Machine-learning estimates, not calculations

{"compound": "3C-silicon carbide", "space_group": "F-43m, No. 216", "system": "O_Si–Kᵢ complex", "method": "surrogate HSE", "binding energy for neutral pair from neutral constituents (positive = bound) [eV]": 1.18}
{"compound": "zinc-blende indium phosphide", "system": "W_In–Y_In complex", "method": "ML-estimated HSE", "binding energy for neutral pair from neutral constituents (positive = bound) [eV]": 0.1}
{"compound": "diamond cubic Si", "space_group": "Fd-3m", "system": "Cl on Si's site next to interstitial Li", "method": "estimated HSE", "binding energy for n-type limit, EF = Ec (positive = bound) [eV]": 1.09}
{"compound": "quartz (silica)", "space_group": "P3₂21, No. 154", "system": "Nb_Si–S_O complex", "method": "estimated HSE", "binding energy for EF = Ev + Eg/2 (positive = bound) [eV]": 0.5}
{"compound": "rutile GeO2", "space_group": "P42/mnm", "system": "As on Ge's site next to Se on O's site", "method": "ML-HSE", "binding energy for neutral pair from neutral constituents (positive = bound) [eV]": 0.21}
{"compound": "hexagonal lanthanum oxide", "space_group": "P-3m1, No. 164", "system": "Te_O–Hᵢ complex", "method": "ML-predicted HSE", "binding energy for (Te_O–Hᵢ)′ formed from Te_O× + Hᵢ′ (positive = bound) [eV]": 0.42}
{"compound": "C", "space_group": "Fd-3m", "system": "S on C's site next to interstitial Li", "method": "ML-estimated HSE", "binding energy for neutral pair from neutral constituents (positive = bound) [eV]": 2.78}
{"compound": "MgO", "space_group": "Fm-3m", "system": "Cl on O's site next to Na on Mg's site", "method": "ML-predicted HSE", "binding energy for (Cl_O–Na_Mg)× formed from Cl_O• + Na_Mg′ (positive = bound) [eV]": 0.65}
{"compound": "rutile TiO2", "space_group": "P42/mnm", "system": "Ta on Ti's site next to interstitial C", "method": "surrogate HSE", "binding energy for (Ta_Ti–Cᵢ)••• formed from Ta_Ti• + Cᵢ•• (positive = bound) [eV]": 0.1}
{"compound": "2H-tungsten diselenide", "space_group": "P6₃/mmc, No. 194", "system": "Br_Se–Zr_W complex", "method": "ML-estimated HSE", "binding energy for (Br_Se–Zr_W)′ formed from Br_Se• + Zr_W′′ (positive = bound) [eV]": 1.13}
{"compound": "h-boron nitride", "system": "La_B–N_B complex", "method": "ML-estimated HSE", "binding energy for neutral pair from neutral constituents (positive = bound) [eV]": 1.46}
{"compound": "wurtzite AlN", "space_group": "P63mc", "system": "Ag on Al's site next to Ca on Al's site", "method": "estimated HSE", "binding energy for EF = Ev + Eg/2 (positive = bound) [eV]": -0.78}